Sr3ScGe2O9 (space group Cmcm, orthorhombic) was studied in ML-r2SCAN+U, where its shear modulus equals 86 GPa. Within ML-DFT-r2SCAN, Hf in Ru at 800 K is found to have a free energy of segregation to grain boundaries of -0.45 eV.